Within ML-r2SCAN meta-GGA, Li₃O₅Re (F222, No. 22) is found to have a static dielectric constant ε0 of 10.1.